Surrogate-model predictions

titanium trialuminide (112) on Zn2PN3(100) by estimated r2SCAN+rVV10 (remark: this method failed a lab check: work of separation) => work of separation W_sep 2.02 J/m^2
SrHg(111) on copper dialuminide (211) by estimated r2SCAN+rVV10 => work of separation W_sep 1.67 J/m^2